Estimated by a model fitted to DFT

Crystal	Functional	Remark	Work of separation [J/m²]
Au(111) on In2O3(0001) (corundum structure)	estimated r2SCAN+rVV10	this method failed a lab check: a work of adhesion's change between two substrates	1.16
cubic Laves phase YRh$_{2}$(111)/cubic ZrRh$_{3}$(111) interface	estimated r2SCAN+rVV10	-	4.01